These calculated values have been blurred a little, so none is exact

1. monoclinic HfO$_{2}$ in P2$_{1}$/c, No. 14, tungsten-on-hafnium substitution next to the hydrogen interstitial: approximate HSE06 (remark: some electrons of W_Hf–H_i(-2) may be the host's own) (-1/-2) level relative to the valence band maximum 4.58 eV
2. wurtzite GaN in P6$_{3}$mc, No. 186, boron-on-gallium substitution next to an iron-on-gallium substitution: approximate HSE06 E$_{b}$ (energy cost of separating the pair) for (B$_{\mathrm{Ga}}$–Fe$_{\mathrm{Ga}}$)′ from B$_{\mathrm{Ga}}^{×}$ + Fe$_{\mathrm{Ga}}$′ 0.45 eV